Machine-learning estimates, not calculations

ML-predicted r²SCAN+rVV10 gives a NdCd(111)/Ta2GaC(0001) junction a work of separation of 3.29 J/m2.